## Rb2NaAlF6 (R-3m)
ML-r2SCAN results
polaronic binding energy of a conduction electron: 192 meV

## NbCoTaMg (F-43m)
ML-r2SCAN results
remark: probably metallic, and in good metals electrons carry most of the heat
lower limit of lattice thermal conductivity: 0.9 W/m-K

## CrCo2SiNi4Pt (P-42m)
ML-r2SCAN results
cell volume per atom: 11 Å^3/atom

## V4CuTe8 (R-3m)
ML-r2SCAN results
CIE L*: 68